Calculated results with some random noise added

crystal & space group & system & theory & remark & binding energy of the -1 complex [eV] \\
\hline
HfZrO4 & Pc & N_O-W_Hf pair, an ordered alloy & approximate HSE06 & a level of N_O–W_Hf may be missing & 0.16 \\